A fitted model's guesses for known or invented materials (not simulated directly).

amorphous copper-silicon-selenium (6 at.% Cu, 87 at.% Si and 7 at.% Se) | ML-r²SCAN with HSE06's shift (remark: a learned potential made the glass; this method failed a lab check) | predicted Tauc gap 1.27 eV
CaAsO2Br in P21/m, No. 11 | ML-DFT (r2SCAN) | ion-clamped dielectric constant 3.71